ML estimates for known or invented materials.

When PbHgP14 (#62) is calculated with ML-r2SCAN meta-GGA, the conduction-band effective mass is 1.0 m0.
When VTaBa3S8 (#1) is calculated with ML-r2SCAN meta-GGA, the conduction-band effective mass is 2.5 m0.